Machine-learning estimates, not calculations

orthorhombic Cu3Sn(100) on a cubic ScSb(100) substrate / ML-estimated r2SCAN+rVV10 / ideal work of separation (W_sep): 1.26 J/m2
film of V(110) on C-ended antiperovskite-structured Ti3AlC(111) / ML-estimated r2SCAN+rVV10 (remark: this method has passed no lab check, and failed one on pairs that react) / separation work: 5.46 J/m2
R-3 YI3(0001) on P63/mmc BN(0001) / ML-estimated r2SCAN+rVV10 / ideal work of separation (W_sep): 0.24 J/m2
Li(110) on TiO2(110) (rutile structure) / ML-estimated r2SCAN+rVV10 (remark: this method failed a lab check: a work of adhesion's change between two substrates) / separation work: 2.45 J/m2
Ru(0001) on IrO2(110) (rutile structure) / ML-estimated r2SCAN+rVV10 (remark: this method has passed no lab check, and failed one on pairs that react) / separation work: 2.99 J/m2
tetragonal MoSi2(001) on a tetragonal PdSe(001) substrate / ML-estimated r2SCAN+rVV10 (remark: this method failed a lab check: work of separation) / ideal work of separation (W_sep): 2.28 J/m2
cubic ScAl3(110) on a marcasite-type OsSb2(010) substrate / ML-estimated r2SCAN+rVV10 (remark: this method failed a lab check: work of separation) / ideal work of separation (W_sep): 1.92 J/m2
orthorhombic NiGe(001) on a L12 ScRh3(100) substrate / ML-estimated r2SCAN+rVV10 / ideal work of separation (W_sep): 3.88 J/m2
P4/nmm Ta2Se(001) on Fm-3m ScAs(100) / ML-estimated r2SCAN+rVV10 / ideal work of separation (W_sep): 0.43 J/m2
film of TiAl(101) on orthorhombic perovskite-structured CaTiO3(001) / ML-estimated r2SCAN+rVV10 (remark: this method failed a lab check: a work of adhesion's change between two substrates) / separation work: 1.87 J/m2
hexagonal Tm(10-10) on a D03 LaMg3(111) substrate / ML-estimated r2SCAN+rVV10 / ideal work of separation (W_sep): 1.84 J/m2
t-ZrO2(001) on a C-type Lu2O3(100) substrate / ML-estimated r2SCAN+rVV10 / ideal work of separation (W_sep): 2.19 J/m2
film of Ce(001) on M′-fergusonite-structured YTaO4(−111) / ML-estimated r2SCAN+rVV10 (remark: this method failed a lab check: a work of adhesion's change between two substrates) / separation work: 1.47 J/m2
orthorhombic CaAg(001) on a tetragonal Ta2B(001) substrate / ML-estimated r2SCAN+rVV10 / ideal work of separation (W_sep): 2.32 J/m2
P4/mbm Mo3B2(110) on Fddd RuGa2(010) / ML-estimated r2SCAN+rVV10 (remark: this method failed a lab check: work of separation) / ideal work of separation (W_sep): 4.16 J/m2
P63/mmc Zr2InN(0001) on Pnma SrSnO3(001) / ML-estimated r2SCAN+rVV10 (remark: this method failed a lab check: work of separation) / ideal work of separation (W_sep): 4.53 J/m2